Learned estimates of DFT results for possibly hypothetical materials:

With ML-r²SCAN+rVV10, we obtain for HfO2(110) [Pca21] with a Mo2B(001) [I4/mcm] overlayer (remark: this method failed a lab check) a work of separation of 2.3 J/m².
With ML-r²SCAN+rVV10, we obtain for Ge4As2Te7(0001) [R-3m] with a Hf2Ge(112) [I4/mcm] overlayer (remark: this method failed a lab check) a work of separation of 2.0 J/m².
With ML-r²SCAN+rVV10, we obtain for Si3N4(10-10) [P63/m] with a Pd5B2(100) [C2/c] overlayer (remark: this method failed a lab check) a work of separation of 2.6 J/m².
With ML-r²SCAN+rVV10, we obtain for KNdTe2(10-14) [R-3m] with an ErMg(100) [Pm-3m] overlayer, fit 2 (remark: this method failed a lab check) a work of separation of 1.0 J/m².
Calculations on KZnF3(100) [Pm-3m] with a Mn2Au(001) [I4/mmm] overlayer with ML-r²SCAN+rVV10 (remark: this method failed a lab check) yield a work of separation of 1.4 J/m².
With ML-r²SCAN+rVV10, we obtain for Fd-3m LaMg2(111) on Pn-3m SiC2N4(100) (remark: this method failed a lab check) a work of separation of 2.0 J/m².
With ML-r²SCAN+rVV10, we obtain for R-3m Al4C3(0001) on I-42m Ag2BaGeS4(001) (remark: this method failed a lab check) a work of separation of 0.5 J/m².
With ML-r²SCAN+rVV10, we obtain for WS2(0001) [P63/mmc] with a Ti2Se(100) [Pnnm] overlayer (remark: this method failed a lab check) a work of separation of 1.0 J/m².